# Approximate values from a learned model for materials that may not exist (not calculations)

Crystal & Space group & Case & Functional & Defect formation energy [eV] \\
\hline
monoclinic Sc$_5$S$_6$ & C2/m & neutral vacant S site, S-rich & ML-r2SCAN meta-GGA & 4.6 \\
monoclinic Ru$_6$Sn$_2$Ba$_7$O$_{24}$ & C2/c & neutral vacant O site, O-rich & ML-r2SCAN meta-GGA & 2.8 \\
orthorhombic SnPbCa$_2$Se$_4$ & Imm2 & neutral vacant Ca site, Ca-rich & ML-r2SCAN+rVV10 & 4.8 \\
tetragonal NiZr & P4/nmm & neutral vacant Ni site, Ni-rich & ML-r2SCAN meta-GGA & 1.4 \\
orthorhombic GaZnON & Pmn2$_1$ & neutral vacant O site, O-rich & ML-r2SCAN meta-GGA & 4.7 \\
trigonal V$_2$RhBaO$_8$ & P$\bar{3}$ & neutral vacant O site, O-rich & ML-r2SCAN meta-GGA & 2.1 \\
Na3Lu3TeSe5 & P21/m & neutral Se vacancy, Se-rich & ML-r2SCAN meta-GGA & 4.8 \\
triclinic Pt$_3$PdIn$_4$Ta$_2$O$_{19}$ & P$\bar{1}$ & neutral vacant O site, O-rich & ML-r2SCAN meta-GGA & 2.2 \\
stannite ZnAg$_2$GeS$_4$ & - & neutral vacant Zn site, Zn-rich & ML-r2SCAN meta-GGA & 3.0 \\
tetragonal Ti$_6$Sc$_5$Y & P4/mmm & neutral vacant Sc site, Sc-rich & ML-r2SCAN meta-GGA & 1.8 \\
Ir21Ge2B6 & Fm-3m & neutral Ge vacancy, Ge-rich & ML-r2SCAN meta-GGA & 1.7 \\
Fe4Pd15Pt & P4/mmm & neutral Pt vacancy, Pt-rich & ML-r2SCAN meta-GGA & 1.2 \\
orthorhombic ZrSc$_5$N$_4$ & Pmna & neutral vacant N site, N-rich & ML-r2SCAN meta-GGA & 4.7 \\
cubic Ti$_3$OTa$_3$ & I$\bar{4}$3m & neutral vacant Ta site, Ta-rich & ML-r2SCAN meta-GGA & 2.5 \\
trigonal Nb$_2$MgN$_2$ & P$\bar{3}$m1 & neutral vacant Nb site, Nb-rich & ML-r2SCAN meta-GGA & 2.7 \\
orthorhombic GaCa$_3$Si$_3$ & Imm2 & neutral vacant Ca site, Ca-rich & ML-r2SCAN meta-GGA & 2.2 \\
triclinic BeSi$_3$B$_{21}$As$_3$ & P1 & neutral vacant Si site, Si-rich & ML-r2SCAN meta-GGA & 4.1 \\
monoclinic V$_4$Hf$_5$C$_6$ & P2/m & neutral vacant C site, C-rich & ML-r2SCAN meta-GGA & 2.3 \\
AlTaO4 & Pbcn & neutral O vacancy, O-rich & ML-r2SCAN meta-GGA & 6.9 \\
tetragonal SnAlTi$_2$ & I$\bar{4}$m2 & neutral vacant Sn site, Sn-rich & ML-r2SCAN meta-GGA & 2.7 \\
orthorhombic Zn$_2$Ca & Imma & neutral vacant Zn site, Zn-rich & ML-r2SCAN meta-GGA & 1.1 \\
monoclinic TaInCa$_2$O$_6$ & C2/m & neutral vacant O site, O-rich & ML-r2SCAN meta-GGA & 5.1 \\
rhombohedral Al$_2$Cu$_3$ & R$\bar{3}$m & neutral vacant Cu site, Cu-rich & ML-r2SCAN meta-GGA & 0.3 \\
monoclinic HgZn$_2$Mg$_7$Se$_8$S$_2$ & C2 & neutral vacant Se site, Se-rich & ML-r2SCAN+rVV10 & 2.6 \\